Calculated results with some random noise added

When one W atom in place of a host Hf atom next to substitutional Zr on the Hf site in baddeleyite-type HfO2 is calculated with approximate HSE06, the location of ε(0/-1) above the valence band edge is 4.96 eV. We ran approximate HSE06 on the first-neighbour pair formed by a single Hf atom replacing Ge and the Ge vacancy in quartz-type GeO2 (remark: the host may rearrange around Hf_Ge–v_Ge(+1)) and found that its location of ε(+1/0) above the valence band edge is 0.17 eV.